Machine-learning estimates, not calculations

When CrB<sub>4</sub>(001)/ZnSb<sub>2</sub>O<sub>6</sub>(101) is calculated with ML-estimated r²SCAN+rVV10 (remark: this method failed a lab check: work of separation), the work of separation is 2.48 J/m².
When Li<sub>2</sub>ZrF<sub>6</sub>(10-10)/Bi<sub>12</sub>GeO<sub>20</sub>(110) is calculated with ML-estimated r²SCAN+rVV10, the work of separation is 0.4 J/m².
When Sc<sub>2</sub>Se<sub>3</sub>(001)/Mg<sub>2</sub>Si(110) is calculated with ML-estimated r²SCAN+rVV10, the work of separation is 0.79 J/m².
When R-3m SrSn2As2(0001) on I4/mcm TiSb2(110) is calculated with ML-estimated r²SCAN+rVV10, the work of separation is 0.78 J/m².
We ran ML-estimated r²SCAN+rVV10 on NiSi<sub>3</sub>P<sub>4</sub>(102)/LaInO<sub>3</sub>(100) and found that its work of separation is 1.48 J/m².
When HoTl(111)/Al(111) is calculated with ML-estimated r²SCAN+rVV10, the work of separation is 1.88 J/m².
When TaO<sub>2</sub>(110)/NdSe(100) is calculated with ML-estimated r²SCAN+rVV10, the work of separation is 1.58 J/m².
We ran ML-estimated r²SCAN+rVV10 on V<sub>3</sub>Ge(100)/Ti(0001) and found that its work of separation is 4.37 J/m².
When P-6m2 TaN(10-11) on P63/mmc Co(10-10) is calculated with ML-estimated r²SCAN+rVV10, the work of separation is 5.05 J/m².
We ran ML-estimated r²SCAN+rVV10 on NbO(100)/Co<sub>2</sub>MnSn(100) and found that its work of separation is 5.16 J/m².
We ran ML-estimated r²SCAN+rVV10 on CdP<sub>2</sub>(010)/triclinic HfZrO<sub>4</sub>(101) [baddeleyite (-101)] and found that its work of separation is 0.73 J/m².
When TaTe<sub>2</sub>(20-1)/Nb<sub>5</sub>Ge<sub>3</sub>(110) is calculated with ML-estimated r²SCAN+rVV10, the work of separation is 1.75 J/m².
We ran ML-estimated r²SCAN+rVV10 on Si<sub>2</sub>N<sub>2</sub>O(110) covered by Ca(001) (remark: this method failed its lab check) and found that its work of separation is 2.36 J/m².
When Zr<sub>5</sub>Al<sub>3</sub>C(10-10)/AgCuS(110) is calculated with ML-estimated r²SCAN+rVV10 (remark: this method failed a lab check: work of separation), the work of separation is 2.62 J/m².
When NiS(10-11)/tetragonal MoO<sub>2</sub>(100) is calculated with ML-estimated r²SCAN+rVV10, the work of separation is 1.45 J/m².
We ran ML-estimated r²SCAN+rVV10 on Re(10-10)/Dy(0001) and found that its work of separation is 4.02 J/m².
We ran ML-estimated r²SCAN+rVV10 on Nb(110) on TiC(110) (rock salt structure) (remark: this method has passed no lab check, and failed one on pairs that react) and found that its work of separation is 4.99 J/m².
When Fm-3m TbN(100) on P-3m1 BaMg2Bi2(0001) is calculated with ML-estimated r²SCAN+rVV10, the work of separation is 0.94 J/m².
When R3m InSe(0001) on Fm-3m KI(100) is calculated with ML-estimated r²SCAN+rVV10, the work of separation is 0.19 J/m².
We ran ML-estimated r²SCAN+rVV10 on ScGe(001)/CaI<sub>2</sub>(0001) (remark: this method failed a lab check: work of separation) and found that its work of separation is 0.29 J/m².
We ran ML-estimated r²SCAN+rVV10 on TiRu(110)/RuSb<sub>2</sub>(110) (remark: this method failed a lab check: work of separation) and found that its work of separation is 2.87 J/m².
When PtSn(10-11)/AlB<sub>2</sub>(10-12) is calculated with ML-estimated r²SCAN+rVV10, the work of separation is 2.78 J/m².
When ThNi<sub>2</sub>(0001)/rhombohedral Al<sub>2</sub>O<sub>3</sub>(0001) is calculated with ML-estimated r²SCAN+rVV10 (remark: this method failed a lab check: work of separation), the work of separation is 1.84 J/m².
We ran ML-estimated r²SCAN+rVV10 on Ge<sub>2</sub>Sb<sub>2</sub>Te<sub>5</sub>(0001)/Rb<sub>2</sub>Se(111) and found that its work of separation is 0.21 J/m².
When P42/mnm Ti2N(210) on Fm-3m HgPo(100) is calculated with ML-estimated r²SCAN+rVV10, the work of separation is 2.63 J/m².
When I4/mmm Hf3Te2(001) on R-3m Bi2Te2Se(0001) is calculated with ML-estimated r²SCAN+rVV10 (remark: this method failed a lab check: work of separation), the work of separation is 0.32 J/m².
We ran ML-estimated r²SCAN+rVV10 on Mn<sub>2</sub>Au(001)/Lu<sub>2</sub>Si<sub>2</sub>O<sub>7</sub>(110) (remark: this method failed a lab check: work of separation) and found that its work of separation is 1.27 J/m².
We ran ML-estimated r²SCAN+rVV10 on VTc(111)/VNi<sub>3</sub>(112) and found that its work of separation is 4.49 J/m².
We ran ML-estimated r²SCAN+rVV10 on ZrSiO<sub>4</sub>(100)/Al<sub>4</sub>C<sub>3</sub>(0001) and found that its work of separation is 0.99 J/m².
When silicon(110) [Fd-3m] on top of lanthanum chromite (100) [Pnma] is calculated with ML-estimated r²SCAN+rVV10, the work of separation is 2.29 J/m².
We ran ML-estimated r²SCAN+rVV10 on Pd<sub>2</sub>Si(10-10)/Pd(111) and found that its work of separation is 3.69 J/m².
We ran ML-estimated r²SCAN+rVV10 on F-43m BeTe(100) on Pm-3m SrTiO3(110) and found that its work of separation is 1.43 J/m².